rhombohedral CsTlMgSnO4 [No. 146], oxygen vacancy (VO) / an ML model of the study of a defect (r2SCAN, against HSE06's band edges) (remark: further charges may be stable) / mid-gap defect formation energy in the most favourable chemical-potential limit: 1.2 eV
RbCaYBr6 [P-31c], (10-13) surface / ML-r2SCAN+rVV10 / E_vac − E_VBM: 7.1 eV
LaNpMn3Ni4O12 [P21/c] / ML-r2SCAN+U / elastic shear modulus: 68 GPa
monoclinic Mn2VBiTeO8 [No. 14], at a temperature of 300 K / ML-r2SCAN+U / phonon thermal conductivity of the isotopically pure crystal: 1.5 W/(m K)
cubic rubidium iodide (100)/orthorhombic Sr2Sn(100) heterointerface / ML-r2SCAN+rVV10 with HSE06 band edges / hole barrier from RbI into Sr2Sn: -4.1 eV
tetragonal BaSrCu2S2F2 [No. 99] / ML-r2SCAN / ΔEf: -2.3 eV per atom
SrPdRuO6 [P312], (21-30) surface / ML-r2SCAN / E_vac − E_VBM: 5.9 eV
3C-SiC–amorphous Hf2Ta2O9 interface / ML-r2SCAN with hybrid band edges (remark: a learned potential made the glass; this method failed a lab check) / conduction band offset (Hf2Ta2O9 minus 3C-SiC): 1.7 eV
monoclinic Tl2H2S [No. 12] / ML-r2SCAN+rVV10 / ΔEf: -0.2 eV per atom
orthorhombic Cs2HgS2 [No. 57] / ML-HSE06 / predicted band-gap energy: 3.4 eV
monoclinic Ba2Na2HfSe5 [No. 12] / ML-r2SCAN / electronic dielectric permittivity εel (r2SCAN meta-GGA): 5.9
orthorhombic ditungsten carbide (010)/orthorhombic phosphorus pentoxide (100) / ML-r2SCAN+rVV10 with HSE06 band edges (remark: this method failed a lab check) / n-SBH: 1.4 eV
hexagonal LiSr2AsSe [No. 194], at a temperature of 300 K / ML-r2SCAN+rVV10 / phonon thermal conductivity of the isotopically pure crystal: 4 W/(m K)
amorphous silicon magnesium oxynitride (Si0.85Mg0.15O0.831N0.68) / ML-r2SCAN with HSE06's shift (remark: a learned potential made the glass; this method failed a lab check) / predicted Tauc band gap: 5.2 eV
monolayer TiS3 on Sc(0001) / ML-r2SCAN+rVV10 / work of separation without relaxation: 6.6 J m-2
monoclinic Sc8SiSnSe6 [No. 13], neutral selenium vacancy (VSe), selenium-rich environment / ML-r2SCAN / defect formation energy: 4.4 eV
crystalline Cu3Pb on amorphous Al2O3 with 4.5 O/nm² between them / ML-r2SCAN (remark: a learned potential made the glass; this method failed a lab check) / effective metal work function: 5.3 eV
monoclinic Sr2AgNpO6 [No. 12], neutral oxygen vacancy (VO), oxygen-rich environment / ML-r2SCAN / defect formation energy: 2.2 eV
a-Fe0.73Ti0.2O0.04La0.03 / ML-r2SCAN (remark: a learned potential made the glass) / density ρ: 6.8 g/cm3
triclinic C17H14N4OS [No. 2] / ML-r2SCAN+rVV10 / effective mass (holes): 9 m0
In0.6875Al0.3125As0.75P0.25–InGaAs (In fraction 0.0625) heterointerface, pseudomorphic on InP(001) / ML-HSE06 + spin-orbit coupling (remark: this method failed a lab check) / electron barrier from In0.6875Al0.3125As0.75P0.25 into In0.0625Ga0.9375As: -0.2 eV
a-P0.51Si0.49 / ML-r2SCAN (remark: a learned potential made the glass; the modulus is about 15% above a fully relaxed glass's) / Young modulus: 63 GPa
RhSi on H-terminated diamond(001) / ML-r2SCAN / areal energy density of the interface: 1.9 J m-2
Mg2SnGeN4 [Pmn21], Ni on Sn's site / ML-HSE06 (remark: further charges may be stable) / (0/+) charge transition level above the VBM: 0.2 eV
LaMnBi2 [P4/nmm] / ML-r2SCAN / ΔEf: -0.7 eV per atom
monoclinic Ba9Sr6Bi3N4 [No. 12] / ML-r2SCAN+rVV10 / ΔEf: -0.8 eV per atom
4H-SiC–amorphous Sb0.8Nb0.2O2.5 interface / ML-r2SCAN with hybrid band edges (remark: a learned potential made the glass; this method failed a lab check) / conduction band offset (Sb0.8Nb0.2O2.5 minus 4H-SiC): -0.7 eV
Ag2HgSnSe4 [Pmn21], (010) surface / ML-r2SCAN / E_vac − E_VBM: 5.4 eV
orthorhombic Be2SeS [No. 31], at a temperature of 300 K / ML-r2SCAN / phonon thermal conductivity of the isotopically pure crystal: 68 W/(m K)
monoclinic CaAlCuGaO5(110) surface [No. 8] / ML-r2SCAN / specific surface energy: 1.2 J m-2
trigonal PSBr [No. 156] / ML-r2SCAN+rVV10 / compression modulus: 23 GPa
C7H6ClN5Zn [Cc] / ML-r2SCAN+rVV10 / effective mass of electrons: 7 m0